NbON [P21/c], N and O on each other's sites, charge: 0; ML-r²SCAN; formation energy of a close antisite pair 0.7 eV
HgGaFeO$_{4}$ [Imma], Fe_Ga + Ga_Fe antisite pair, charge: 0; ML-r²SCAN; formation energy of a close antisite pair 0.2 eV
CaOsSn [P-6m2], Os and Sn on each other's sites, charge: 0; ML-r²SCAN; formation energy of a close antisite pair 1.5 eV
Zn$_{5}$Ge$_{4}$ [P4$_{1}$2$_{1}$2], Ge_Zn + Zn_Ge antisite pair, charge: 0; ML-r²SCAN; formation energy of a close antisite pair 0.8 eV
Sc$_{3}$Mg$_{7}$Ru [P6$_{3}$/mmc], Mg_Sc + Sc_Mg antisite pair, charge: 0; ML-r²SCAN; formation energy of a close antisite pair 0.5 eV
ordered Mg$_{0.25}$Hg$_{0.75}$S [P$\bar{4}$3m], Hg_Mg + Mg_Hg antisite pair, charge: 0; ML-r2SCAN+rVV10; formation energy of a close antisite pair 0.0 eV
Sr2Al2O5 [Ima2], Al and Sr on each other's sites, charge: 0; ML-r²SCAN; formation energy of a close antisite pair 4.1 eV
silver indium sulfide (AgInS$_{2}$) [I$\bar{4}$2d], Ag_In + In_Ag antisite pair, charge: 0; ML-r²SCAN; formation energy of a close antisite pair 1.2 eV
Sc$_{3}$In$_{5}$Mo$_{2}$O$_{21}$ [P1], Sc_In + In_Sc antisite pair, charge: 0; ML-r²SCAN; formation energy of a close antisite pair -0.2 eV
La$_{5}$Ru$_{3}$Zn$_{2}$ [I2$_{1}$3], Ru_Zn + Zn_Ru antisite pair, charge: 0; ML-r²SCAN; formation energy of a close antisite pair 0.6 eV
Co$_{3}$Te$_{8}$ [R$\bar{3}$], Co_Te + Te_Co antisite pair, charge: 0; ML-r²SCAN; formation energy of a close antisite pair 3.8 eV
PdGa2O4 [Imma], Ga and Pd on each other's sites, charge: 0; ML-r²SCAN; formation energy of a close antisite pair 0.3 eV
strontium gallate (SrGa$_{2}$O$_{4}$) [Cmcm], Sr_Ga + Ga_Sr antisite pair, charge: 0; ML-r²SCAN; formation energy of a close antisite pair 3.0 eV
Ta$_{2}$S$_{3}$ [P2$_{1}$/m], Ta_S + S_Ta antisite pair, charge: 0; ML-r²SCAN; formation energy of a close antisite pair 7.0 eV
Nb3Te2 [I4/mmm], Nb and Te on each other's sites, charge: 0; ML-r2SCAN+rVV10; formation energy of a close antisite pair 2.9 eV
Ba14Si19 [R-3c], Ba and Si on each other's sites, charge: 0; ML-r²SCAN; formation energy of a close antisite pair 3.0 eV
Pd5Al3 [Pbam], Al and Pd on each other's sites, charge: 0; ML-r²SCAN; formation energy of a close antisite pair 1.3 eV
diiridium phosphide (Ir$_{2}$P) [Pnma], P_Ir + Ir_P antisite pair, charge: 0; ML-r²SCAN; formation energy of a close antisite pair 3.3 eV
CdSiAsP [I2$_{1}$2$_{1}$2$_{1}$], Cd_Si + Si_Cd antisite pair, charge: 0; ML-r²SCAN; formation energy of a close antisite pair 1.8 eV
TaWN [P4/nmm], W_Ta + Ta_W antisite pair, charge: 0; ML-r²SCAN; formation energy of a close antisite pair 1.4 eV
LaCu$_{4}$SnP$_{2}$ [P4/nmm], Cu_Sn + Sn_Cu antisite pair, charge: 0; ML-r²SCAN; formation energy of a close antisite pair 1.9 eV
tin monosulfide (SnS) [Pnma], S_Sn + Sn_S antisite pair, charge: 0; ML-r2SCAN+rVV10; formation energy of a close antisite pair 3.7 eV
Sr2Rh5B4 [Fmmm], B and Rh on each other's sites, charge: 0; ML-r²SCAN; formation energy of a close antisite pair 2.6 eV
Hg$_{2}$GeSiAs$_{4}$ [I$\bar{4}$], Si_Ge + Ge_Si antisite pair, charge: 0; ML-r2SCAN+rVV10; formation energy of a close antisite pair 0.1 eV
Zn$_{2}$ZrGeN$_{4}$ [Pc], Zn_N + N_Zn antisite pair, charge: 0; ML-r²SCAN; formation energy of a close antisite pair 6.1 eV
TiPtSn [P63mc], Pt and Ti on each other's sites, charge: 0; ML-r²SCAN; formation energy of a close antisite pair 2.6 eV
PbHf$_{6}$O$_{13}$ [P$\bar{1}$], Pb_Hf + Hf_Pb antisite pair, charge: 0; ML-r²SCAN; formation energy of a close antisite pair 2.0 eV
Y$_{3}$Si$_{4}$Ge$_{2}$ [P$\bar{6}$2m], Si_Ge + Ge_Si antisite pair, charge: 0; ML-r²SCAN; formation energy of a close antisite pair 0.1 eV
thallium dihydrogen arsenate (TlH$_{2}$AsO$_{4}$) [I$\bar{4}$2d], As_Tl + Tl_As antisite pair, charge: 0; ML-r²SCAN; formation energy of a close antisite pair 4.0 eV
CsTa₆S₈ [P6̄], Cs–Ta antisite pair, charge: 0; ML-r²SCAN; formation energy of a close antisite pair 6.7 eV
Sc$_{5}$Nb [Cmmm], Nb_Sc + Sc_Nb antisite pair, charge: 0; ML-r²SCAN; formation energy of a close antisite pair 0.3 eV
Ru$_{7}$IrO$_{16}$ [Immm], Ir_Ru + Ru_Ir antisite pair, charge: 0; ML-r²SCAN; formation energy of a close antisite pair 0.0 eV